Surrogate-model predictions

Task: estimate the ML-estimated HSE06 hybrid DFT result for the nitrogen-lanthanum pair (N_i–La_Hf) in m-HfO2.
Answer: binding energy (positive if they attract) (La_Hf(-1) + N_i(+3) → La_Hf–N_i(+2)) 1.22 eV